Surrogate-model predictions

estimated r2SCAN+rVV10 run on tetragonal zirconium trialuminide (101)/trigonal lanthanum oxide (01-11) interface (remark: this method failed a lab check: work of separation) finished: work of separation = 1.27 J/m²
estimated r2SCAN+rVV10 run on orthorhombic palladium monosilicide (011)/orthorhombic Y3GaO6(110) interface (remark: this method failed a lab check: work of separation) finished: work of separation = 1.63 J/m²
estimated r2SCAN+rVV10 run on WC-type zirconium monotelluride (11-20)/CsCl-type SmRh(100) interface finished: work of separation = 2.83 J/m²
estimated r2SCAN+rVV10 run on thallium(0001) bonded to carbon(001) (diamond type) (remark: this method failed its lab check) finished: work of separation = 1.15 J/m²
estimated r2SCAN+rVV10 run on hexagonal titanium monoselenide (10-10)/tetragonal Nb4N5(001) interface finished: work of separation = 1.09 J/m²
estimated r2SCAN+rVV10 run on I4/mmm In(101) on Pnnm CuSe2(101) finished: work of separation = 0.87 J/m²
estimated r2SCAN+rVV10 run on monoclinic bismuth dioxide (111)/wolframite indium niobate (110) interface finished: work of separation = 1.35 J/m²
estimated r2SCAN+rVV10 run on beryllium(0001) bonded to fluorite-structured calcium fluoride (111) (remark: this method failed a lab check: a work of adhesion's change between two substrates) finished: work of separation = 0.43 J/m²
estimated r2SCAN+rVV10 run on cubic BaNbO3(110)/cubic MgAu(111) interface finished: work of separation = 1.2 J/m²
estimated r2SCAN+rVV10 run on orthorhombic indium oxyfluoride (101)/orthorhombic lanthanum yttrium oxide (001) interface finished: work of separation = 2.03 J/m²
estimated r2SCAN+rVV10 run on hexagonal molybdenum diselenide (0001)/perovskite lanthanum rhodate (110) interface finished: work of separation = 0.75 J/m²
estimated r2SCAN+rVV10 run on B2 TbMg(111)/cubic lead titanate (100) interface (remark: this method failed a lab check: work of separation) finished: work of separation = 2.95 J/m²